{"formula": "SrGeF₆", "sg": "R3̄m", "case": "(011̄5)-oriented surface, from the bulk band edges", "xc": "ML-DFT (r2SCAN)", "ionization potential [eV]": 9.84}
{"formula": "As₂Se", "sg": "P3̄m1", "case": "(0001)-oriented surface", "xc": "ML-r²SCAN+rVV10", "work function [eV]": 4.81}
{"formula": "YScO2Te", "sg": "P21/m", "case": "O on Te's site", "xc": "ML-r²SCAN with HSE06 band edges", "remark": "further charges may be stable", "transition level above valence band (0/-1) [eV]": 2.00}
{"formula": "amorphous (SrO)₀.₅₀₉(SiO₂)₀.₃₃₅(Sc₂O₃)₀.₀₈₇(Al₂O₃)₀.₀₆₉", "xc": "ML-DFT (r2SCAN)", "remark": "a learned potential made the glass", "formation energy [eV/atom]": -3.26}
{"formula": "Zr7Au", "sg": "Immm", "case": "Au and Zr on each other's sites, charge: 0", "xc": "ML-DFT (r2SCAN)", "energy to exchange two nearby atoms [eV]": 0.86}
{"formula": "Ca10YBi7Se11", "sg": "P-3m1", "xc": "ML-r²SCAN+rVV10", "estimated band gap [eV]": 0.00}
{"formula": "Mo₆CoMg₈O₂₆", "sg": "P1̄", "xc": "ML-r²SCAN+U", "bulk modulus [GPa]": 108}
{"formula": "Ag₉Zr₁₆LaN₆", "sg": "R3̄m", "case": "(112̄0)-oriented surface", "xc": "ML-DFT (r2SCAN)", "work function [eV]": 3.42}
{"formula": "1L ZrSe₃ supported on Ag (111)", "xc": "ML-r²SCAN+rVV10", "unrelaxed work of separation [J/m²]": 1.15}
{"formula": "YSr₂RbO₅", "sg": "P1", "case": "(001)-oriented surface, from the bulk band edges", "xc": "ML-hybrid DFT (HSE06)", "ionization potential [eV]": 3.07}
{"formula": "crystalline Ti3Ta on amorphous Al2O3", "xc": "ML-DFT (r2SCAN)", "remark": "a learned potential made the glass; this method failed a lab check", "effective work function [eV]": 3.75}
{"formula": "amorphous (Nb₂O₅)₀.₄₃₁(Ga₂O₃)₀.₄₀₄(HfO₂)₀.₁₆₅", "xc": "ML-r²SCAN+rVV10", "remark": "a learned potential made the glass", "density [g/cm³]": 5.03}
{"formula": "amorphous As53P5Te42", "xc": "ML-r²SCAN with HSE06's shift", "remark": "a learned potential made the glass; this method failed a lab check", "estimated Tauc gap [eV]": 0.64}
{"formula": "Ag₂PdRhBa₆", "sg": "P2₁/c", "xc": "ML-DFT (r2SCAN)", "bulk modulus [GPa]": 19.5}
{"formula": "Sr2LaSbO6", "sg": "C2/m", "xc": "ML-hybrid DFT (HSE06)", "static dielectric constant": 19.6}
{"formula": "GaAgCa", "sg": "P6̄m2", "case": "(0001)-oriented surface", "xc": "ML-RPBE", "adsorption energy of C by RPBE [eV]": 3.26}
{"formula": "KN₃O₄", "sg": "P2₁/c", "case": "(121̄)-oriented surface", "xc": "ML-DFT (r2SCAN)", "ionization potential [eV]": 6.78}
{"formula": "SnS", "sg": "P6₃/mmc", "xc": "ML-DFT (r2SCAN)", "remark": "without LO-TO splitting", "highest zone-center phonon frequency [cm⁻¹]": 253}
{"formula": "monolayer SnS on Cd(0001)", "xc": "ML-r²SCAN+rVV10", "unrelaxed work of separation [J/m²]": 0.52}
{"formula": "Rh₁₁RuSn₄Mg", "sg": "Pmmm", "xc": "ML-DFT (r2SCAN)", "plasma frequency [eV]": 3.17}
{"formula": "Al", "case": "dilute Si impurity", "xc": "ML-DFT (r2SCAN)", "heat of solution from its element [eV]": 0.66}
{"formula": "ScNi2Ga on In2AsP(001)", "xc": "ML-DFT (r2SCAN)", "interface energy [J/m²]": -0.16}
{"formula": "Ta2B on GaN(000-1)", "xc": "ML-DFT (r2SCAN)", "interface energy [J/m²]": 1.43}
{"formula": "Ba2ThO4", "sg": "P21/m", "xc": "ML-r²SCAN, without spin-orbit coupling, over all directions", "mean electron effective mass [electron masses]": 0.64}